These calculated values have been blurred a little, so none is exact

approximate HSE06 gives strontium replacing a hafnium atom beside substitutional fluorine on the oxygen sublattice in HfO2 [Pca21] (remark: the host may rearrange around F_O–Sr_Hf(+1)) a reaction energy gain for F_O(+1) + Sr_Hf(0) → F_O–Sr_Hf(+1) of 0.43 eV.
approximate HSE06 predicts that Al on Hf's site next to N on O's site in HfZrO4 [Pc] (an ordered alloy) has a binding energy at E_F = the conduction band's bottom of 0.2 eV.